Estimates from a network trained on simulations for possibly hypothetical materials

With ML-r2SCAN+U, we obtain for cubic IrZnSr₂O₆ in Fm-3m a conduction-band effective mass of 1.5 m_0. With ML-r2SCAN+rVV10, we obtain for triclinic HgAg₅Cl₁₂ in P-1 a conduction-band effective mass of 18 m_0. Calculations on monoclinic Cd₇Y₇As₉Se₇S₅ in C2/m with ML-r2SCAN+rVV10 yield a conduction-band effective mass of 0.3 m_0. With ML-r2SCAN+rVV10, without spin-orbit coupling, over all directions, we obtain for monoclinic InCaCdOF₅ in P2₁/c a conduction-band effective mass of 0.5 m_0. With ML-r2SCAN+rVV10, we obtain for trigonal Hg₅Ag₄Zr₃S₂I₁₀ in P3 a conduction-band effective mass of 1.1 m_0. Calculations on monoclinic CoVO₆ in C2 with ML-r2SCAN+U+rVV10 yield a conduction-band effective mass of 9 m_0. With ML-r2SCAN+U, we obtain for monoclinic CrScF₅ in P2₁/c a conduction-band effective mass of 4 m_0. Calculations on rhombohedral HfGeB₂O₆ in R-3 with ML-r²SCAN yield a conduction-band effective mass of 1.2 m_0. With ML-r2SCAN+rVV10, we obtain for monoclinic C₁₂H₁₀B₂N₂O₂ in P2₁/c a conduction-band effective mass of 4 m_0. Calculations on hexagonal Sr₃Ba₃As₄P₂ in P-62m with ML-r2SCAN+rVV10 yield a conduction-band effective mass of 0.3 m_0. Calculations on triclinic BaTlNaO₃ in P-1 with ML-r²SCAN yield a conduction-band effective mass of 0.4 m_0. With ML-r²SCAN, we obtain for tetragonal Pd₂SiS₄ in P4/nmm a conduction-band effective mass of 0.7 m_0. With ML-r²SCAN, we obtain for rhombohedral Sn₁₃Zn₃Ta₆O₄₂ in R3 a conduction-band effective mass of 0.9 m_0. With ML-r2SCAN+rVV10, we obtain for tetragonal ordered LaOI₀.₅Cl₀.₅ in P4mm a conduction-band effective mass of 1.0 m_0. Calculations on monoclinic SnNpNa₂N₄ in P2/m with ML-r²SCAN yield a conduction-band effective mass of 1.5 m_0. Calculations on LaBiPdS5 in Pc with ML-r2SCAN+rVV10 yield a conduction-band effective mass of 0.7 m_0.